- amorphous Lu2S3 on a GaAs substrate: ML-r²SCAN with hybrid band edges (remark: a learned potential made the glass; this method failed a lab check) conduction band offset (Lu2S3 relative to GaAs) 1.23 eV
- amorphous Zr0.9Sc0.1O1.95 on a Si substrate: ML-r²SCAN with hybrid band edges (remark: a learned potential made the glass; this method failed a lab check) conduction band offset (Zr0.9Sc0.1O1.95 relative to Si) 1.14 eV